According to ML-HSE06 + spin-orbit coupling, an AlP/Al0.125Ga0.875As0.75P0.25 heterostructure on a (110) Ge substrate (remark: this method failed a lab check) has a valence band offset ΔE_v (positive if lower in Al0.125Ga0.875As0.75P0.25) of -0.8 eV.
According to ML-HSE06 + spin-orbit coupling, a Si0.53125Ge0.46875/Si0.4375Ge0.5625 heterostructure on a (001) Ge substrate (remark: this method failed a lab check) has a valence band offset ΔE_v (positive if lower in Si0.4375Ge0.5625) of 0.0 eV.
At the ML-HSE06 + spin-orbit coupling level, a GaAs0.875Sb0.125/In0.625Ga0.375As0.25P0.75 heterostructure on a (110) Cd0.4375Mg0.5625S substrate (remark: this method failed a lab check) shows a valence band offset ΔE_v (positive if lower in In0.625Ga0.375As0.25P0.75) of 0.5 eV.
According to ML-HSE06 + spin-orbit coupling, an Al0.875Ga0.125As0.6875P0.3125/GaAs heterostructure on a (001) In0.25Al0.75P substrate (remark: this method failed a lab check) has a valence band offset ΔE_v (positive if lower in GaAs) of -0.7 eV.
According to ML-HSE06 + spin-orbit coupling, an In0.6875Ga0.3125As/Al0.5Ga0.5As0.75Sb0.25 heterostructure on a (001) InP substrate (remark: this method failed a lab check) has a valence band offset ΔE_v (positive if lower in Al0.5Ga0.5As0.75Sb0.25) of 0.0 eV.
At the ML-HSE06 + spin-orbit coupling level, GaAs0.8125Sb0.1875/InAs on GaAs0.875Sb0.125(001) (remark: this method failed a lab check) shows a valence band offset ΔE_v (positive if lower in InAs) of -0.1 eV.
According to ML-HSE06 + spin-orbit coupling, an Al0.8125Ga0.1875P/GaP0.5625Sb0.4375 heterostructure on a (001) Al0.875Ga0.125As substrate (remark: this method failed a lab check) has a valence band offset ΔE_v (positive if lower in GaP0.5625Sb0.4375) of -1.1 eV.
According to ML-HSE06 + spin-orbit coupling, Si0.9375Sn0.0625/GaAs on Si0.78125Ge0.21875(110) (remark: this method failed a lab check) has a valence band offset ΔE_v (positive if lower in GaAs) of -0.2 eV.